Properties predicted by machine learning for materials that may not exist (not simulated directly)

With ML-r²SCAN+rVV10, we obtain for a neutral missing tellurium atom in NdW6Te8 (R-3) (Te-rich) an energy of formation of 2.64 eV.
With ML-r²SCAN, we obtain for the a-Al2O3–Cr3Zr interface (remark: a learned potential made the glass) an unrelaxed work of adhesion of 2.98 J/m².
With ML-r²SCAN, we obtain for Rb6Al2ZnGeO9 (P21) an ε_s of 8.8.
Calculations on amorphous Ta23.4Pb9.1O67.5 with ML-r²SCAN with HSE06's shift (remark: a learned potential made the glass; this method failed a lab check) yield an estimated Tauc gap of 4.27 eV.
With ML-r²SCAN+rVV10 with HSE06 band edges, we obtain for Pm-3m ThRh3(110) on top of Pm-3m Ca3PN(100), lattice match 3 (remark: this method failed a lab check) an E_c − E_F at the interface of 1.22 eV.
With an ML model of a dielectric-dependent hybrid with spin–orbit coupling, we obtain for KTaxSb1−xO3 (x = 0.25)/AgNbO3, coherently strained to (001)-oriented SrTiO3 (remark: this method failed a lab check) a conduction band step from the first layer to the second layer of 0.03 eV.
Calculations on MgWN2 (R-3m) with ML-r²SCAN, quasi-harmonic to first order yield a mean linear thermal expansion coefficient at 300 K from r2SCAN of 6.9 ppm/°C.
Calculations on Hf4MnSe4S5 (P-3m1) with ML-r²SCAN+rVV10 yield an estimated band gap of 0.75 eV.
With ML-r²SCAN, we obtain for Rb4B9S9 (P-1) an E_form of -0.89 eV/atom.
Calculations on HgxZn1−xS (x = 0.375)/InxAl1−xAs (x = 0.4375), coherently strained to (110)-oriented Ge with ML-HSE06 with spin–orbit coupling (remark: this method failed a lab check) yield a conduction band step from the first layer to the second layer of 0.69 eV.
Calculations on Be12Al3Ga6Pd3Pt4 (R-3m) with ML-r²SCAN yield an electron-phonon resistivity at 300 K of 15.8 μΩ cm.
With ML-r²SCAN, we obtain for Br3Au2H (010) (Imm2) an electron work function of 5.69 eV.
Calculations on amorphous GeSbSe (atomic ratio Ge:Sb:Se = 16:7:77) with ML-r²SCAN+D3 (remark: a learned potential made the glass) yield an energy of formation (E_form) of -0.09 eV/atom.
With ML-r²SCAN+U, we obtain for SrLaMo2O8 (I-4) an E_form of -2.75 eV/atom.
Calculations on K5TeS2 (I4/m) with ML-r²SCAN yield a compression modulus of 19.0 GPa.
With ML-r²SCAN+U, we obtain for Ag2Si3O7 (Cmc21) (remark: without LO-TO splitting) a highest-frequency Γ mode without LO–TO splitting of 1169 cm-1.
With ML-r²SCAN+rVV10 with HSE06 band edges, we obtain for a missing selenium atom in SeI2 (P21/m) (under the most favorable growth conditions for the defect) (remark: further charges may be stable) a formation energy for E_F in the middle of the band gap of 0.65 eV.
Calculations on LaPt5 on β-Ga2O3(-201) with ML-r²SCAN yield an interfacial energy γ of 0.59 J/m².
With ML-r²SCAN+rVV10, we obtain for LiSr4BiTe3 (10-11) (P63/mmc) a surface energy γ of 0.70 J/m².
With ML-r²SCAN, we obtain for Y4Ni2Zn3 (10-17) (R3m) a surface energy γ of 1.18 J/m².
Calculations on Mn3MoAs6 (11-20) (R-3) with ML-RPBE yield an E_ad of H using RPBE of 0.05 eV.
Calculations on Pt5SeS4 (P42/m) with ML-r²SCAN yield a modulus of elasticity in shear of 40.2 GPa.
Calculations on Mn4TeBi2 (P1) with ML-r²SCAN yield a plasma energy ħω_p of 1.42 eV.
With ML-r²SCAN, we obtain for Mn8In7Al8SbO32 (11-1) (C2/m) a surface energy γ of 1.16 J/m².